formula & method & remark & interlayer separation energy [J/m2] \\
\hline
stack of two TiCl$_2$ monolayers & ML-r2SCAN+rVV10 & this method failed a lab check & 0.198 \\
bilayer SP & ML-r2SCAN+rVV10 & this method failed a lab check & 0.247 \\
stack of two CrSBr monolayers & ML-r2SCAN+rVV10 & this method failed a lab check & 0.239 \\
stack of two MgAl$_2$Te$_4$ monolayers & ML-r2SCAN+rVV10 & this method failed a lab check & 0.226 \\
stack of two GeO$_2$ monolayers & ML-r2SCAN+rVV10 & this method failed a lab check & 0.398 \\
stack of two YSiCl monolayers & ML-r2SCAN+rVV10 & this method failed a lab check & 0.274 \\
stack of two KC$_2$H$_3$O$_3$ monolayers & ML-r2SCAN+rVV10 & this method failed a lab check & 0.223 \\
stack of two Mg$_2$Al$_2$S$_5$ monolayers & ML-r2SCAN+rVV10 & this method failed a lab check & 0.246 \\
bilayer HgTe2 & ML-r2SCAN+rVV10 & this method failed a lab check & 0.377 \\
stack of two NbNi$_2$Te$_3$ monolayers & ML-r2SCAN+rVV10 & this method failed a lab check & 0.357 \\
stack of two InSiTe$_3$ monolayers & ML-r2SCAN+rVV10 & this method failed a lab check & 0.260 \\
stack of two Ir$_3$Te$_4$ monolayers & ML-r2SCAN+rVV10 & this method failed a lab check & 0.705 \\
bilayer NiBr2 & ML-r2SCAN+rVV10 & this method failed a lab check & 0.220 \\
bilayer TiPTe & ML-r2SCAN+rVV10 & this method failed a lab check & 0.401 \\
bilayer CrCu2Se4 & ML-r2SCAN+rVV10 & this method failed a lab check & 0.354 \\
stack of two NbCoTe$_4$ monolayers & ML-r2SCAN+rVV10 & this method failed a lab check & 0.365 \\